Predictions of a model fitted to DFT for real and hypothetical materials:

Compound & Space group & Theory & Average interband contribution to Im(ε) in the 800–2500 nm range \\
\hline
Sc$_4$In$_3$SrO$_{12}$ & Im$\bar{3}$, no. 204 & ML-r²SCAN & 2 \\